Surrogate-model predictions for known or invented materials:

Calculations on the (001) surface of CaBeF4 (I41/a) with ML-DFT-r2SCAN yield an E_vac − E_VBM of 9.24 eV. Calculations on the (1 0 0) face of erbium bismuth chloride ErBiCl6 (C2, No. 5) with ML-r2SCAN+rVV10 (remark: 4f levels left out) yield an E_vac − E_VBM of 8.07 eV. With ML-DFT-r2SCAN, we obtain for the (1 0 0) face of manganese titanium nitride MnTiN2 (I-42d, No. 122) an E_vac − E_VBM of 3.35 eV. With ML-DFT-r2SCAN, we obtain for the (1 3 1) face of barium calcium oxide BaCa2O3 (C2/m, No. 12) an E_vac − E_VBM of 3.63 eV.